Estimated by a model fitted to DFT

Calculations on a TaN(101̄0) [P6̄m2]/SrF₂(111) junction with ML-r2SCAN+rVV10 (remark: this method failed a lab check: work of separation) yield a work per unit area to separate the interface into two free surfaces of 0.5 J m⁻².
With ML-r2SCAN+rVV10, we obtain for a LuMg(100)/cubic PbTiO₃(100) junction (remark: this method failed a lab check: work of separation) a work per unit area to separate the interface into two free surfaces of 3 J m⁻².